ML estimates for known or invented materials (not simulated directly).

## RbPaTeO6 (P312)
ML-r2SCAN meta-GGA results
effective mass of holes in the a–b plane: 4.3 mₑ

## MoGaCu₂O₄ (P-3m1)
ML-r2SCAN meta-GGA results
effective mass of holes in the a–b plane: 1.99 mₑ